formula  space group  system  theory  remark  result
HfAs3  P21/m, #11  neutral vacancy on the Hf sublattice (V_Hf), Hf-rich chemical potentials  ML-r²SCAN+rVV10  -  E_f (unrelaxed) 4.59 eV
Ni5Se4  P21/c, #14  -  ML-DFT (r2SCAN)  probably metallic, and in good metals electrons carry most of the heat  amorphous limit of the lattice thermal conductivity 0.86 W m⁻¹ K⁻¹
NbC(100) with an IrO2(110) overlayer  -  -  ML-r²SCAN+rVV10  -  work function of IrO2 minus that of NbC 2.31 eV
K on diamond(111)  -  -  ML-r²SCAN with HSE06 band edges  this method failed a lab check  φBp 1.60 eV
Ca3Ti2SnGe3O15  P21/c, #14  -  ML-DFT (r2SCAN)  -  r2SCAN band gap without spin-orbit coupling 3.55 eV
Hf2AgZn  P4mm  -  ML-DFT (r2SCAN)  -  maximum Drude plasma frequency 4.08 eV
Fe11Pd4Pt4  P-3m1, #164  -  ML-DFT (r2SCAN)  -  volume per atom 13.8 Å3/atom
Zr2Mn2Ge2C  I4/mmm, #139  -  ML-DFT (r2SCAN)  -  second-order elastic constant C11 251 GPa
Y2CoAgP  P21/m, #11  -  ML-DFT (r2SCAN)  -  root mean square (RMS) electron velocity on the Fermi surface 2.65 ×10⁵ m/s
C15H12ClN3O4  Cc, #9  -  ML-r²SCAN+rVV10  -  me* (DOS) 8.8 m_e
Sc2PdPt4Sn3  C2/m, #12  -  ML-DFT (r2SCAN)  -  minimum unscreened plasma energy over polarizations 2.58 eV
AuPt(011) surface  Pnma, #62  -  ML-DFT (r2SCAN)  -  tensile surface stress τ averaged over in-plane directions 2.53 N/m
Hf3NbO4  Cmmm, #65  -  ML-DFT (r2SCAN)  -  αs (opaque sample) 49.4 %
Rh2Ta13  P-1, #2  -  ML-DFT (r2SCAN)  -  heat of formation with spin-orbit effects included -0.16 eV atom⁻¹
SrZrTe3  Imma, #74  -  ML-DFT (r2SCAN)  -  second-order elastic constant C13 30 GPa
MgV4Sn2Se6O4  R-3, #148  -  ML-DFT (r2SCAN)  -  E 68 GPa